Values estimated by a neural network for real and hypothetical materials (not calculations)

InGaAs₂(110)/Pd₃Sn interface
functional: ML-r2SCAN
areal energy density of the interface: 0.50 J/m^2

Hf₂S₃Se (C2/m)
functional: ML-HSE06
ε_inf: 7.19

bilayer Ni₂BiSe₂
functional: ML-r2SCAN+rVV10
remark: this method failed a lab check
work of separation: 0.483 J/m^2

Ca₂CoNPd (P4/mmm)
functional: ML-r2SCAN
intraband plasma frequency: 2.33 eV

β-Ga₂O₃(001)/Mo₂B interface
functional: ML-r2SCAN
areal energy density of the interface: 2.11 J/m^2

stannite Ag₂S₄SiZn
functional: ML-GW (G0W0@r2SCAN)
estimated band gap: 2.51 eV

SiV(PO4)3 (P63cm)
functional: ML-r2SCAN+U+rVV10
rigidity modulus: 53 GPa

La₃Mo/Al₂O₃ gate stack
functional: ML-r2SCAN
remark: a learned potential made the glass; this method failed a lab check
gate electrode EWF: 3.38 eV

Sr3P2 (Pnma), (010) surface
functional: ML-r2SCAN
ionization potential (IP): 3.22 eV

Rb2Ag2SnTe2S2 (C2/c)
functional: ML-r2SCAN+rVV10
rigidity modulus: 10.4 GPa

As₄In₅P (I4̄m2), temperature: 300
functional: ML-r2SCAN
Tr(κL)/3 of the isotopically pure material at 300 K (BTE, r2SCAN functional): 26.4 W/m-K

crystalline Lu₃AlC₄/ZrO₂ gate stack
functional: ML-r2SCAN
remark: a learned potential made the glass
unrelaxed work of adhesion: 3.56 J/m^2